Estimated by a model fitted to DFT

| Formula | Theory | Interface separation energy [J m-2] |
|---|---|---|
| LaZn$_5$(10$\bar{1}$0) [P6/mmm] deposited on lutetium(10$\bar{1}$1) [P6$_3$/mmc] | estimated r2SCAN+rVV10 | 2.77 |